Na$_2$YMoO$_4$(PO$_4$) (Ibca) by ML-r²SCAN => high-frequency dielectric constant 2.82
Fe$_3$Ni/a-Al$_2$O$_3$ interface by ML-r²SCAN (remark: a learned potential made the glass; this method failed a lab check) => eWF 4.38 eV